Nb4GeB3 [P63/mmc] | ML-r²SCAN | imaginary part of the dielectric constant due to interband transitions at 0.75 eV 32.2
ZnCoGe55Mo2C [Amm2] | ML-r²SCAN | imaginary part of the dielectric constant due to interband transitions at 0.75 eV 6.8